Properties predicted by machine learning for known or invented materials (not first-principles results).

HgC10N2H8La2 (Cmmm) by ML-r2SCAN + SOC → valence spin splitting coefficient α 0.0000 eV Å